Values estimated by a neural network for possibly hypothetical materials:

## FKN3 (No. 1)
ML-HSE06 results
remark: without LO-TO splitting
ω_max(Γ): 2129 1/cm

## Ba2GaSbS5 (Pnma)
ML-r²SCAN+rVV10 results
remark: without LO-TO splitting
ω_max(Γ): 390 1/cm

## LiNi(SO4)F (lithium nickel fluorosulfate) (No. 62)
ML-r2SCAN results
remark: without LO-TO splitting
ω_max(Γ): 1224 1/cm

## Ge2Y (No. 191)
ML-r2SCAN results
remark: without LO-TO splitting
ω_max(Γ): 225 1/cm

## Ba2Ca3GdS6 (No. 1)
ML-r²SCAN+U results
remark: without LO-TO splitting
ω_max(Γ): 283 1/cm

## Be2H6Ru (No. 10)
ML-r2SCAN results
remark: without LO-TO splitting
ω_max(Γ): 2380 1/cm

## AlCr2MnSe6 (No. 146)
ML-r2SCAN results
remark: without LO-TO splitting
ω_max(Γ): 281 1/cm

## AlO6ScY2 (No. 14)
ML-r2SCAN results
remark: without LO-TO splitting
ω_max(Γ): 694 1/cm

## BiLiO6Sr3 (No. 25)
ML-r2SCAN results
remark: without LO-TO splitting
ω_max(Γ): 613 1/cm

## LuWO4 (P21/c)
ML-r²SCAN+U results
remark: without LO-TO splitting
ω_max(Γ): 838 1/cm

## CaCdS2 (No. 15)
ML-r²SCAN+rVV10 results
remark: without LO-TO splitting
ω_max(Γ): 302 1/cm

## Sc2Te3 (scandium(III) telluride) (No. 167)
ML-r2SCAN results
remark: without LO-TO splitting
ω_max(Γ): 255 1/cm

## Fe2Sn2Y (No. 139)
ML-r2SCAN results
remark: without LO-TO splitting
ω_max(Γ): 239 1/cm

## Ca3In2Mo6O18 (No. 167)
ML-r2SCAN results
remark: without LO-TO splitting
ω_max(Γ): 771 1/cm

## Al9InMg5Te20 (No. 1)
ML-r²SCAN+rVV10 results
remark: without LO-TO splitting
ω_max(Γ): 356 1/cm

## ZnTiSiO5 (Cc)
ML-r2SCAN results
remark: without LO-TO splitting
ω_max(Γ): 1014 1/cm

## La2GdMn3Ge2CO15 (P-1)
ML-r²SCAN+U results
remark: without LO-TO splitting
ω_max(Γ): 1238 1/cm

## CGa2 (No. 96)
ML-r²SCANh results
remark: without LO-TO splitting
ω_max(Γ): 756 1/cm

## Cu2O8SrV2 (No. 122)
ML-r2SCAN results
remark: without LO-TO splitting
ω_max(Γ): 917 1/cm

## Ba2CaCl6 (P-3m1)
ML-r2SCAN results
remark: without LO-TO splitting
ω_max(Γ): 272 1/cm

## ScTa6Cl18 (R-3)
ML-r2SCAN results
remark: without LO-TO splitting
ω_max(Γ): 375 1/cm

## Al9As4Ga3Se12 (No. 8)
ML-r2SCAN results
remark: without LO-TO splitting
ω_max(Γ): 427 1/cm

## CrP2Se8V (No. 2)
ML-r²SCAN+rVV10 results
remark: without LO-TO splitting
ω_max(Γ): 483 1/cm

## GeNa3O9Rb3Ti2 (No. 1)
ML-r2SCAN results
remark: without LO-TO splitting
ω_max(Γ): 847 1/cm

## RbS2Sm (No. 194)
ML-r²SCAN+rVV10 results
remark: without LO-TO splitting
ω_max(Γ): 283 1/cm

## BiLaO4 (No. 14)
ML-r2SCAN results
remark: without LO-TO splitting
ω_max(Γ): 639 1/cm

## ZnFeYO4 (Imma)
ML-r²SCAN+U results
remark: without LO-TO splitting
ω_max(Γ): 638 1/cm

## HfO7RuSi2 (No. 5)
ML-r²SCAN+U results
remark: without LO-TO splitting
ω_max(Γ): 1060 1/cm

## InRu3 (No. 221)
ML-r2SCAN results
remark: without LO-TO splitting
ω_max(Γ): 219 1/cm

## Br9Cl6Cr2Fr3Ti2 (No. 81)
ML-r²SCAN+U+rVV10 results
remark: without LO-TO splitting
ω_max(Γ): 356 1/cm

## Ga2Ge3In (No. 59)
ML-r2SCAN results
remark: without LO-TO splitting
ω_max(Γ): 239 1/cm

## K2MoS4 (dipotassium tetrathiomolybdate) (No. 62)
ML-r²SCAN+rVV10 results
remark: without LO-TO splitting
ω_max(Γ): 512 1/cm